Estimated by a model fitted to DFT

{"formula": "film of Pm-3m YZn(111) on P-3m1 CaCd2As2(10-11)", "xc": "estimated r2SCAN+rVV10", "remark": "this method failed a lab check: work of separation", "work of separation per unit area [J m-2]": 1.7}
{"formula": "film of P63/mmc Ta2AlC(0001) on C2/m Ga4GeO8(20-1)", "xc": "estimated r2SCAN+rVV10", "remark": "this method failed a lab check: work of separation", "work of separation per unit area [J m-2]": 2.7}
{"formula": "film of P4/mmm Ba2Nb5O9(001) on P63/mmc BaAgP(10-10)", "xc": "estimated r2SCAN+rVV10", "remark": "this method failed a lab check: work of separation", "work of separation per unit area [J m-2]": 0.7}
{"formula": "Fm-3m Cu(110) on Pnma SrCO3(001)", "xc": "estimated r2SCAN+rVV10", "remark": "this method failed a lab check: work of separation", "work of separation per unit area [J m-2]": 0.6}
{"formula": "Fm-3m Co2FeAl(110) on F-43m CdS(100)", "xc": "estimated r2SCAN+rVV10", "remark": "this method failed a lab check: work of separation", "work of separation per unit area [J m-2]": 2.1}
{"formula": "film of P213 ZrOS(110) on R3m BaTiO3(11-20)", "xc": "estimated r2SCAN+rVV10", "work of separation per unit area [J m-2]": 1.5}
{"formula": "film of P-3m1 Sb2Te(0001) on P63/mmc V2GaC(10-10)", "xc": "estimated r2SCAN+rVV10", "work of separation per unit area [J m-2]": 0.8}
{"formula": "P-6m2 LiPd(10-10) on R-3m PtCoO2(0001)", "xc": "estimated r2SCAN+rVV10", "work of separation per unit area [J m-2]": 4.5}
{"formula": "film of Pn-3m Ag2O(110) on P42/mnm SnO2(110)", "xc": "estimated r2SCAN+rVV10", "work of separation per unit area [J m-2]": 1.1}
{"formula": "film of Pm-3m LaSn3(110) on Fm-3m K2PtCl6(110)", "xc": "estimated r2SCAN+rVV10", "remark": "this method failed a lab check: work of separation", "work of separation per unit area [J m-2]": 1.3}
{"formula": "P-3m1 SiTe2(0001) on P42/nmc Nb4O5(201)", "xc": "estimated r2SCAN+rVV10", "work of separation per unit area [J m-2]": 1.5}
{"formula": "TiN(001) on TaSi2(0001) (C40 type)", "xc": "estimated r2SCAN+rVV10", "remark": "this method has passed no lab check, and failed one on pairs that react", "interface separation energy [J m-2]": 2.4}
{"formula": "Pnma CaSnO3(100) on Pnma CaTiO3(001)", "xc": "estimated r2SCAN+rVV10", "work of separation per unit area [J m-2]": 2.9}
{"formula": "film of Pm-3m NiAl(110) on Im-3m Cr(100)", "xc": "estimated r2SCAN+rVV10", "work of separation per unit area [J m-2]": 3}
{"formula": "film of Cmcm InI(010) on P63mc GaN(11-20)", "xc": "estimated r2SCAN+rVV10", "work of separation per unit area [J m-2]": 0.6}
{"formula": "Pm-3m PaIr3(111) on Pm-3m NdB6(111)", "xc": "estimated r2SCAN+rVV10", "work of separation per unit area [J m-2]": 3.9}